# ML estimates for known or invented materials (not first-principles results)

| Compound | Method | Remark | Predicted optical band gap (Tauc) [eV] |
|---|---|---|---|
| melt-quenched amorphous (Al<sub>2</sub>O<sub>3</sub>)<sub>0.416</sub>(SiO<sub>2</sub>)<sub>0.277</sub>(BaO)<sub>0.263</sub>(B<sub>2</sub>O<sub>3</sub>)<sub>0.044</sub> | ML-r2SCAN with HSE06's shift | a learned potential made the glass; this method failed a lab check | 5.99 |
| amorphous Ge3Se47S50 | ML-r2SCAN with HSE06's shift | a learned potential made the glass; this method failed a lab check | 1.87 |
| amorphous Ta70Hf17Si13 oxide | ML-r2SCAN with HSE06's shift | a learned potential made the glass; this method failed a lab check | 4.81 |
| amorphous Sb37S39Se24 | ML-r2SCAN with HSE06's shift | a learned potential made the glass; this method failed a lab check | 1.58 |
| melt-quenched amorphous (Nb<sub>2</sub>O<sub>5</sub>)<sub>0.49</sub>(Y<sub>2</sub>O<sub>3</sub>)<sub>0.32</sub>(Ta<sub>2</sub>O<sub>5</sub>)<sub>0.19</sub> | ML-r2SCAN with HSE06's shift | a learned potential made the glass; this method failed a lab check | 4.43 |
| melt-quenched amorphous (SiO<sub>2</sub>)<sub>0.98</sub>(Y<sub>2</sub>O<sub>3</sub>)<sub>0.02</sub> | ML-r2SCAN with HSE06's shift | a learned potential made the glass; this method failed a lab check | 7.25 |
| melt-quenched amorphous (Al<sub>2</sub>O<sub>3</sub>)<sub>0.29</sub>(HfO<sub>2</sub>)<sub>0.465</sub>(WO<sub>3</sub>)<sub>0.245</sub> | ML-r2SCAN with HSE06's shift | a learned potential made the glass; this method failed a lab check | 4.25 |
| melt-quenched amorphous (B<sub>2</sub>O<sub>3</sub>)<sub>0.299</sub>(SiO<sub>2</sub>)<sub>0.571</sub>(ZnO)<sub>0.13</sub> | ML-r2SCAN with HSE06's shift | a learned potential made the glass; this method failed a lab check | 6.46 |
| melt-quenched amorphous (In<sub>2</sub>O<sub>3</sub>)<sub>0.518</sub>(Al<sub>2</sub>O<sub>3</sub>)<sub>0.3</sub>(SiO<sub>2</sub>)<sub>0.127</sub>(WO<sub>3</sub>)<sub>0.055</sub> | ML-r2SCAN with HSE06's shift | a learned potential made the glass; this method failed a lab check | 3.18 |
| amorphous La57Ti28Te15 oxide | ML-r2SCAN with HSE06's shift | a learned potential made the glass; this method failed a lab check | 4.14 |
| melt-quenched amorphous (Y<sub>2</sub>O<sub>3</sub>)<sub>0.52</sub>(In<sub>2</sub>O<sub>3</sub>)<sub>0.48</sub> | ML-r2SCAN with HSE06's shift | a learned potential made the glass; this method failed a lab check | 3.29 |
| amorphous Al41Ga34N25 oxide | ML-r2SCAN with HSE06's shift | a learned potential made the glass; this method failed a lab check | 4.44 |
| melt-quenched amorphous (Nb<sub>2</sub>O<sub>5</sub>)<sub>0.398</sub>(HfO<sub>2</sub>)<sub>0.496</sub>(Al<sub>2</sub>O<sub>3</sub>)<sub>0.105</sub> | ML-r2SCAN with HSE06's shift | a learned potential made the glass; this method failed a lab check | 4.31 |
| melt-quenched amorphous (HfO<sub>2</sub>)<sub>0.492</sub>(TiO<sub>2</sub>)<sub>0.391</sub>(La<sub>2</sub>O<sub>3</sub>)<sub>0.117</sub> | ML-r2SCAN with HSE06's shift | a learned potential made the glass; this method failed a lab check | 4.42 |
| melt-quenched amorphous (B<sub>2</sub>O<sub>3</sub>)<sub>0.319</sub>(SiO<sub>2</sub>)<sub>0.551</sub>(Al<sub>2</sub>O<sub>3</sub>)<sub>0.13</sub> | ML-r2SCAN with HSE06's shift | a learned potential made the glass; this method failed a lab check | 7.48 |
| melt-quenched amorphous (Al<sub>2</sub>O<sub>3</sub>)<sub>0.577</sub>(B<sub>2</sub>O<sub>3</sub>)<sub>0.225</sub>(SiO<sub>2</sub>)<sub>0.198</sub> | ML-r2SCAN with HSE06's shift | a learned potential made the glass; this method failed a lab check | 6.26 |